crystal; space group; theory; electrical resistivity at 300 K [micro-ohm cm]
CuAg6Nb; P4/mmm; ML-DFT (r2SCAN); 19.8